Surrogate-model predictions

surrogate HSE06 run on HfO2 (Pca21), Ag on Hf's site next to Sn on Hf's site finished: binding energy of the complex (neutral pair from neutral constituents, positive = bound) = 0.26 eV
ML-estimated HSE06 run on gallium nitride, complex formed by an interstitial O atom and Ga-site Mn (Oᵢ–Mn_{Ga}) finished: binding energy of the complex (Mn_{Ga}¹⁻ + Oᵢ¹⁻ ⇌ (Mn_{Ga}–Oᵢ)²⁻, positive = bound) = 0.76 eV
ML-estimated HSE06 run on bixbyite indium(III) oxide, complex formed by O-site S and In-site Al (SO–AlIn) (remark: shallow levels aren't counted) finished: (4+/6+) CTL above the VBM = 0.69 eV
ML-estimated HSE06 run on gallium antimonide, complex formed by Sb-site Si and Sb-site N (SiSb–NSb) finished: binding energy of the complex (N_{Sb}⁰ + Si_{Sb}¹⁻ ⇌ (N_{Sb}–Si_{Sb})¹⁻, positive = bound) = -0.09 eV
surrogate HSE06 run on silicon, complex formed by an interstitial Cr atom and an interstitial Co atom (Crᵢ–Coᵢ) (remark: shallow levels aren't counted) finished: (0/1+) CTL above the VBM = 1.14 eV
ML-estimated HSE06 run on 4H-SiC (P63mc), Au on C's site next to Cl on Si's site finished: binding energy of the complex (neutral pair from neutral constituents, positive = bound) = 3.97 eV
ML-HSE06 run on carbon (Fd-3m), complex formed by an interstitial Cu atom and a substitutional Te atom (Cuᵢ–Te_{C}) finished: binding energy of the complex (Fermi energy at the valence band edge, positive = bound) = -2.01 eV
ML-estimated HSE06 run on monoclinic zirconium dioxide, complex formed by O-site N and Zr-site Cu (NO–CuZr) finished: binding energy of the complex (Fermi level at the host's own trapped hole's level, positive = bound) = 2.24 eV
estimated r²SCAN run on lithium tantalate (R3c), interstitial La (Laᵢ) diffusion, rhombohedral, q = +3 finished: migration barrier = 3.28 eV
surrogate HSE06 run on alpha-aluminum oxide (R-3c), complex formed by Al-site Zr and O-site Te (ZrAl–TeO) finished: binding energy of the complex (Te_{O}³⁺ + Zr_{Al}¹⁺ ⇌ (Te_{O}–Zr_{Al})⁴⁺, positive = bound) = -0.57 eV
ML-estimated HSE06 run on ordered Hf₀.₅Zr₀.₅O₂ (Pc), complex formed by Hf-site Ta and O-site Si (TaHf–SiO), an ordered alloy (remark: shallow levels aren't counted) finished: (1+/3+) CTL above the VBM = 2.79 eV
ML-HSE06 run on h-boron nitride, complex formed by B-site Ti and antisite B on the N sublattice (TiB–BN) finished: binding energy of the complex (Fermi energy at the conduction band edge, positive = bound) = 0.28 eV
ML-HSE06 run on beta-silicon nitride, complex formed by an interstitial Mn atom and an interstitial Li atom (Mnᵢ–Liᵢ) finished: binding energy of the complex (Liᵢ¹⁺ + Mnᵢ²⁺ ⇌ (Liᵢ–Mnᵢ)³⁺, positive = bound) = -1.02 eV
estimated r²SCAN run on zinc oxide, Zn-vacancy-assisted migration of Zn-site Y, q = -1 finished: migration barrier = 1.32 eV
ML-r²SCAN run on TiO2 (I41/amd), Mo migration by the interstitial mechanism, anatase, charge +6 finished: migration barrier = 2.24 eV
ML-predicted r²SCAN run on aluminum nitride, interstitial B (Bᵢ) diffusion, q = +1 finished: migration barrier = 1.25 eV
estimated r²SCAN run on boron arsenide (F-43m), interstitial H (Hᵢ) diffusion, zinc-blende, q = -1 finished: migration barrier = 1.13 eV
surrogate HSE06 run on aluminum arsenide, interstitial La (Laᵢ) diffusion, q = +3 finished: migration barrier = 1.83 eV
ML-estimated HSE06 run on 2H-WSe2 (P63/mmc), B on W's site next to Cl on Se's site finished: binding energy of the complex (B_{W}¹⁻ + Cl_{Se}¹⁺ ⇌ (B_{W}–Cl_{Se})⁰, positive = bound) = 0.93 eV
ML-predicted HSE06 run on bixbyite scandia, complex formed by Sc-site Ge and Sc-site Ga (GeSc–GaSc) finished: binding energy of the complex (Fermi energy at the conduction band edge, positive = bound) = -0.4 eV
ML-estimated HSE06 run on indium phosphide, complex formed by an interstitial Co atom and In-site Mg (Coᵢ–Mg_{In}) (remark: shallow levels aren't counted) finished: (0/1+) CTL above the VBM = 0.62 eV
ML-estimated HSE06 run on hafnium silicate (I4₁/amd), complex formed by an interstitial N atom and O-site S (Nᵢ–S_{O}) (remark: shallow levels aren't counted) finished: donor ionization energy (0/1+) = 4.02 eV
ML-predicted HSE06 run on sinoite (disilicon dinitride oxide), complex formed by Si-site Sn and O-site C (SnSi–CO) (remark: shallow levels aren't counted) finished: (2−/1−) CTL above the VBM = 3.94 eV
surrogate r²SCAN run on copper, Cu-vacancy-assisted migration of Cu-site Hf finished: migration barrier = 0.9 eV